Calculated results with some random noise added

Cu2O in Pn-3m, Au migration by the interstitial mechanism, cuprite, charge +1 / approximate r2SCAN (remark: The lowest form's or the saddle's largest moves, in the smaller cell and then in HSE06, add up to over 0.8 Å, so HSE06's value is less sure) / ΔEm for 3D migration: 0.83 eV
zinc-blende GaP in F-43m, Cd on Ga's site next to a vacancy of Ga / approximate HSE06 (remark: Cd_Ga–v_Ga(0) can rearrange into a lower defect; the host may rearrange around Cd_Ga–v_Ga(0); Cd_Ga–v_Ga can rearrange into a lower defect; v_Ga can rearrange into a lower defect) / pairing energy (isolated defects minus complex) for neutral pair from neutral constituents: 1.63 eV
α-Al2O3 in R-3c, #167, La-for-Al substitution complexed with an Y-for-Al substitution (LaAl–YAl) / approximate HSE06 (remark: some electrons of La_Al–Y_Al(-2) may be the host's own) / charge-state transition level (-1/-2) referenced to the VBM: 8.47 eV
2H-MoS2, Nb-for-Mo substitution complexed with a P-for-S substitution (NbMo–PS) / approximate HSE06 / pairing energy (isolated defects minus complex) for Nb_{Mo}′ + P_{S}′ + h⁺ ⇌ (Nb_{Mo}-P_{S})′: -0.46 eV
wurtzite AlN, C-for-N substitution complexed with a C-for-N substitution (CN–CN) / approximate HSE06 (remark: C_N–C_N(+3) may not be converged) / pairing energy (isolated defects minus complex) for C_{N}^{•} + C_{N}^{•} + h⁺ ⇌ (C_{N}-C_{N})^{•••}: 3.26 eV
4H-SiC, Ga-for-Si substitution complexed with a vanadium-for-Si substitution / approximate HSE06 / charge-state transition level (0/-1) referenced to the VBM: 1.55 eV
diamond-cubic Ge in Fd-3m, #227, substitutional N atom complexed with a substitutional S atom (NGe–SGe) / approximate HSE06 / pairing energy (isolated defects minus complex) for N_{Ge}^{×} + S_{Ge}^{•} ⇌ (N_{Ge}-S_{Ge})^{•}: 1.99 eV
HfO2 in Pca21, La on Hf's site next to Sr on Hf's site / approximate HSE06 (remark: the host may rearrange around La_Hf–Sr_Hf(0)) / charge-state transition level (0/-1) under the CBM: 5.53 eV
hexagonal GaN, B-for-Ga substitution complexed with a Ca-for-Ga substitution (BGa–CaGa) / approximate HSE06 / pairing energy (isolated defects minus complex) for EF at midgap: 0.16 eV
bixbyite In2O3 in Ia-3, #206, Ge-for-In substitution complexed with a Mg-for-In substitution (GeIn–MgIn) / approximate HSE06 / charge-state transition level (+1/0) referenced to the VBM: 0.57 eV
diamond cubic Si, substitutional S atom complexed with Ni at an interstitial site (S_{Si}–Ni_{i}) / approximate HSE06 / pairing energy (isolated defects minus complex) for S_{Si}^{•} + Ni_{i}^{×} ⇌ (S_{Si}-Ni_{i})^{•}: 0.57 eV
baddeleyite (ZrO2), Ca-for-Zr substitution complexed with a Hf-for-Zr substitution (CaZr–HfZr) / approximate HSE06 / pairing energy (isolated defects minus complex) for Ca_{Zr}′′ + Hf_{Zr}^{×} ⇌ (Ca_{Zr}-Hf_{Zr})′′: -0.15 eV
diamond (C), C interstitial complexed with a C interstitial (C_{i}–C_{i}) / approximate HSE06 / pairing energy (isolated defects minus complex) for C_{i}^{×} + C_{i}^{×} ⇌ (C_{i}-C_{i})^{×}: 6.64 eV
zinc-blende BN, Br_{i} diffusion, -1 charge state / approximate r2SCAN / ΔEm for 3D migration: 4.07 eV
monoclinic Ga2O3, C-for-O substitution complexed with a S-for-O substitution (CO–SO) / approximate HSE06 (remark: C_O–S_O(+6) may not be converged; the host may rearrange around C_O–S_O(+6); C_O(+5) may not be converged; S_O(+4) may not be converged; the host may rearrange around S_O(+4)) / pairing energy (isolated defects minus complex) for Fermi level at the host's own trapped hole's level: -3.05 eV
Y2O3 in Ia-3, Ta migration by the interstitial mechanism, bixbyite, charge +2, unpaired electrons: 3 / approximate r2SCAN (remark: If the spin changes on the way, to 1 unpaired electrons, the barrier in r2SCAN could be as low as 2.12 eV; If the spin changes on the way, to 1 unpaired electrons, the barrier in HSE06 could be as low as 2.26 eV) / ΔEm for 3D migration: 1.84 eV
HfZrO4 in Pc, #7, Mg-for-Hf substitution complexed with a W-for-Hf substitution (MgHf–WHf), long-range-ordered alloy / approximate HSE06 / pairing energy (isolated defects minus complex) for Mg_{Hf}′′ + W_{Hf}^{••} ⇌ (Mg_{Hf}-W_{Hf})^{×}: 1.05 eV
orthorhombic YF3, Si_{i} diffusion, neutral / approximate HSE06 / E_mig along [0 1 0]: 0.64 eV
bixbyite Sc2O3, Fe_{i} diffusion, +3 charge state, unpaired electrons: 5 / approximate HSE06 / ΔEm for 3D migration: 1.33 eV
bulk 2H-WSe2, La_{i} diffusion, +3 charge state / approximate HSE06 (remark: r2SCAN's barrier changed by -0.38 eV from the smaller supercell to the larger, so it may not be converged in the cell's size) / barrier to migration along the (0 0 1) plane: 1.9 eV
zircon-type ZrSiO4, Cl_{i} diffusion, -1 charge state / approximate HSE06 (remark: In r2SCAN a form with the displaced host atom further from the guest, or the host further rearranged, lies up to 0.5 eV below the lowest compact form) / E_mig along [0 0 1]: 0 eV
sinoite (Si2N2O), N-on-O antisite defect complexed with H at an interstitial site (N_{O}–H_{i}) / approximate HSE06 / charge-state transition level (+1/0) referenced to the VBM: 0.32 eV
zinc-blende SiGe, C-for-Si substitution complexed with O at an interstitial site (C_{Si}–O_{i}), long-range-ordered alloy / approximate HSE06 (remark: C_Si–O_i(0) can rearrange into a lower defect; C_Si(0) can rearrange into a lower defect) / pairing energy (isolated defects minus complex) for neutral pair from neutral constituents: 0.28 eV
ZB GaAs, O-for-As substitution complexed with H at an interstitial site (O_{As}–H_{i}) / approximate HSE06 (remark: the host may rearrange around O_As(-1)) / pairing energy (isolated defects minus complex) for EF at the CBM: 1.19 eV